# Neural-network predictions for real and hypothetical materials (not simulated directly)

Q: What does ML-DFT (r2SCAN) give for Ho4CdS7 (Cm)?
A: The hole mass parallel to the c-axis is 0.9 m₀.

Q: What does ML-r²SCAN+rVV10 give for RaSr2S3 (P-3m1)?
A: The hole mass parallel to the c-axis is 1.0 m₀.